Estimates for ideal, clean interfaces

Fm-3m BaF2(110) on R-3m TlBiTe2(10-14) by ML-r2SCAN+rVV10 -> work of separation 0.43 J/m²